{"formula": "BiZnO2Cl", "sg": "Pnma", "xc": "ML-HSE06+D3", "estimated electronic band gap [eV]": 4.28}